Approximate values: calculated results with some random noise added.

[approximate r²SCAN+rVV10 with HSE06 band edges] The band offset CBM(top layer) − CBM(bottom layer) for BN on MoTe2 is about 2.8 eV.
For the n-type Schottky barrier height for Pb(111)/Pb-terminated PbTiO3(100), the approximate r²SCAN+rVV10 with HSE06 band edges value is 1.58 eV.
Turning to an IrSn/ZnO(10-10) Schottky junction (remark: this method failed its lab check), the approximate r²SCAN with HSE06 band edges p-type Schottky barrier height amounts to 2.80 eV.
Next is ML PtSe2 contacted by WSi2(110), where approximate r²SCAN+rVV10 puts the work of adhesion W_adh for rigid separation at about 1.02 J m-2.
We consider Al on Zr's site next to Sr on Hf's site in HfZrO4 (Pc, an ordered alloy) (remark: the host may rearrange around Al_Zr–Sr_Hf(0); the host may rearrange around Al_Zr–Sr_Hf(-1)), for which the approximate HSE charge-state transition level (0/1−) under the CBM is 4.11 eV.
Q: What is the approximate r²SCAN charge-state transition level (0/1−) referenced to the VBM for Mg on Hf's site next to Sc on Hf's site in HfZrO4 (Pc, an ordered alloy) (remark: the host may rearrange around Mg_Hf–Sc_Hf(0))? A: 0.06 eV.
